Learned estimates of DFT results (not first-principles results):

| Formula | Method | Remark | Density (d) [g/cm3] |
|---|---|---|---|
| a-Ga–In–Ge–Se (15 at.% Ga, 10 at.% In, 18 at.% Ge and 57 at.% Se) | ML-r2SCAN+rVV10 | a learned potential made the glass | 4.94 |
| a-La-Zr-O-N (cation ratio La:Zr = 90:10, N/(N+O) = 0.48) | ML-r2SCAN+rVV10 | a learned potential made the glass | 6.01 |
| a-GaLaNbO<sub>x</sub> (Ga:La:Nb = 72:24:4) | ML-r2SCAN+rVV10 | a learned potential made the glass | 5.47 |
| a-HfMgAlO<sub>x</sub> (Hf:Mg:Al = 44:28:28) | ML-r2SCAN+rVV10 | a learned potential made the glass | 6.55 |
| a-AlSrPO<sub>x</sub> (Al:Sr:P = 68:27:5) | ML-r2SCAN+rVV10 | a learned potential made the glass | 3.39 |
| a-BPAlO<sub>x</sub> (B:P:Al = 80:13:7) | ML-r2SCAN+rVV10 | a learned potential made the glass | 2.05 |
| a-HfTiTaO<sub>x</sub> (Hf:Ti:Ta = 85:11:4) | ML-r2SCAN+rVV10 | a learned potential made the glass | 8.90 |
| a-InSiO<sub>x</sub> (In:Si = 59:41) | ML-r2SCAN+rVV10 | a learned potential made the glass | 5.00 |
| a-Ge–Te–Se (20 at.% Ge, 44 at.% Te and 36 at.% Se) | ML-r2SCAN+rVV10 | a learned potential made the glass | 4.90 |
| Co–Hf–B amorphous alloy (57 at.% Co, 21 at.% Hf and 22 at.% B) | ML-r²SCAN | a learned potential made the glass | 10.54 |
| a-W–Ag–Se (19 at.% W, 8 at.% Ag and 73 at.% Se) | ML-r2SCAN+rVV10 | a learned potential made the glass | 5.92 |
| W–Hf–Ni–Si amorphous alloy (81 at.% W, 12 at.% Hf, 2 at.% Ni and 5 at.% Si) | ML-r²SCAN | a learned potential made the glass | 16.65 |
| a-Sn–As–Sb–Se (8 at.% Sn, 5 at.% As, 10 at.% Sb and 77 at.% Se) | ML-r2SCAN+rVV10 | a learned potential made the glass | 4.71 |
| a-ZrTiPO<sub>x</sub> (Zr:Ti:P = 58:33:9) | ML-r2SCAN+rVV10 | a learned potential made the glass | 4.69 |
| amorphous Hf41S32Se27 | ML-r2SCAN+rVV10 | a learned potential made the glass | 8.79 |
| amorphous Si47Mo31Al22 oxide | ML-r2SCAN+rVV10 | a learned potential made the glass | 3.18 |